Surrogate-model predictions

formula, space group, case, theory, result
InGaZnO4, "P2/m, No. 10", "Na-Zr pair (Na_Zn–Zr_Zn), ordered alloy", estimated HSE06, "pair binding energy ((Na_Zn-Zr_Zn)^{+} formed from Na_Zn^{-} + Zr_Zn^{2+}, energy cost of separating the pair) 0.82 eV"
2H-WSe2, -, Zr-vacancy pair (Zr_W–V_W), ML-estimated HSE06, "pair binding energy (Fermi level in the middle of the gap, energy cost of separating the pair) 0.69 eV"
monoclinic ZrO2, P21/c, As on Zr's site next to interstitial N, ML-predicted HSE06, "pair binding energy ((As_Zr-N_i)^{3+} formed from As_Zr^{+} + N_i^{2+}, energy cost of separating the pair) 0.39 eV"
4H-SiC, P63mc, Co on C's site next to a vacancy of Si, estimated HSE06, "pair binding energy ((Co_C-V_Si)^{2-} formed from Co_C^{-} + V_Si^{-}, energy cost of separating the pair) 4.16 eV"
ZnTe, F-43m, O on Te's site next to O on Te's site, ML-predicted HSE06, "pair binding energy (Fermi level at the conduction band minimum, energy cost of separating the pair) 0.2 eV"
tetragonal rutile SnO2, -, Nb-Ni pair (Nb_Sn–Ni_Sn), ML-predicted HSE06, "pair binding energy (neutral pair from neutral constituents, energy cost of separating the pair) 2.28 eV"
zinc-blende Si0.5Ge0.5, "F-43m, No. 216", "Au-Ga pair (Au_Ge–Ga_Ge), ordered alloy", surrogate HSE06, "pair binding energy (Fermi level in the middle of the gap, energy cost of separating the pair) 0.03 eV"
monoclinic HfO2, P21/c, Fe on Hf's site next to W on Hf's site, surrogate HSE06, "pair binding energy ((Fe_Hf-W_Hf)^{0} formed from Fe_Hf^{-} + W_Hf^{+}, energy cost of separating the pair) 0.54 eV"